NiAs/diamond(100) interface
functional: ML-r2SCAN with HSE06 band edges
remark: this method failed a lab check
electron barrier: 4.41 eV

Pt3Sn on InGaP2(110)
functional: ML-r2SCAN with HSE06 band edges
remark: this method failed a lab check
electron barrier: 0.89 eV

AuCu/AlN(0001) interface
functional: ML-r2SCAN with HSE06 band edges
remark: this method failed a lab check
electron barrier: 2.39 eV

HfNi2Ga on AlGaAs2(001)
functional: ML-r2SCAN with HSE06 band edges
remark: this method failed a lab check
electron barrier: 0.81 eV

VRh/diamond(110) interface
functional: ML-r2SCAN with HSE06 band edges
remark: this method failed a lab check
electron barrier: 4.22 eV

ZrPt₃/InAs(110) interface
functional: ML-r2SCAN with HSE06 band edges
remark: this method failed a lab check
electron barrier: -0.42 eV

PdSb/Si(100) interface, with Zr segregation
functional: ML-r2SCAN with HSE06 band edges
remark: this method failed a lab check
electron barrier: 0.48 eV

Zr₂Cu/BAs(110) interface
functional: ML-r2SCAN with HSE06 band edges
remark: this method failed a lab check
electron barrier: 1.32 eV

RuO2 on ZnO(000-1)
functional: ML-r2SCAN with HSE06 band edges
remark: this method failed a lab check
electron barrier: 1.33 eV

NiBi₂/AlGaN₂(000-1) interface
functional: ML-r2SCAN with HSE06 band edges
remark: this method failed a lab check
electron barrier: 2.60 eV

Sc₃CoC₄/BeTe(001) interface
functional: ML-r2SCAN with HSE06 band edges
remark: this method failed a lab check
electron barrier: 1.15 eV

ZrSi/AlGaN₂(10-10) interface
functional: ML-r2SCAN with HSE06 band edges
remark: this method failed a lab check
electron barrier: 1.62 eV

LaRh2 on Ga2AsP(110)
functional: ML-r2SCAN with HSE06 band edges
remark: this method failed a lab check
electron barrier: 1.05 eV

ErS/SiGe(100) interface
functional: ML-r2SCAN with HSE06 band edges
remark: this method failed a lab check; 4f levels left out
electron barrier: 0.78 eV

Zr₃Ir/AlN(10-10) interface
functional: ML-r2SCAN with HSE06 band edges
remark: this method failed a lab check
electron barrier: 2.57 eV

ScH₂/diamond(110) interface
functional: ML-r2SCAN with HSE06 band edges
remark: this method failed a lab check
electron barrier: 4.31 eV